These calculated values have been blurred a little, so none is exact

| Crystal | System | Method | Remark | (3−/4−) thermodynamic transition level above the valence band edge [eV] |
|---|---|---|---|---|
| rutile germanium oxide | Ge vacancy (V_Ge) | approximate HSE06 | v_Ge(-4) may not be converged; v_Ge can rearrange into a lower defect | 2.4 |